Surrogate-model predictions

zinc-blende SiC, complex formed by a vanadium substitutional on Si and a B substitutional on Si; estimated HSE06; binding energy E<sub>b</sub> for B<sub>Si</sub> (q = -1) + vanadium<sub>Si</sub> (q = +1) -> (B<sub>Si</sub>-vanadium<sub>Si</sub>) (q = 0) (positive if bound) 0.58 eV